# ML estimates (not calculations)

Ir host with Sr solute at T = 450 K by ML-DFT (r2SCAN) → ΔG_seg at grain boundaries -2.3 eV